Compound  Space group  Functional  Remark  Result
monoclinic C₁₁H₁₄O₂Te  P2₁/m  ML-r2SCAN+rVV10 shifted to the HSE06 gap  -  estimated optical absorption onset relative to E_g 0.089 eV
tetragonal Ca3 Cd3 Hf8 Sr1 Te6 Y2  I4/mmm  ML-PBEsol  -  Young's modulus 85 GPa
BaMg2Au4Zn  R-3m  ML-r2SCAN  -  −ε_1/ε_2 at 633 nm 0.48
tetragonal Cl5 K2 Na2 Tl1  I4̄2d  ML-r2SCAN+rVV10  -  energy separation between the two lowest conduction bands 0.40 eV
Ti₂N deposited on AlN (0001̄)  -  ML-r2SCAN with HSE06 band edges  this method failed a lab check  p-type SBH 3.72 eV
Eu6TlSi4RhS16  Cc  ML-r2SCAN  -  volumetric mass density 4.67 g/cm3
In(101) on NaCl(001) (rock salt structure)  -  ML-r2SCAN+rVV10  this method failed a lab check  contact angle (CA) 120 deg
triclinic Cu2 Ir2 Zn5  P1̄  ML-r2SCAN  -  optical reflectivity R at 633 nm 56.3 %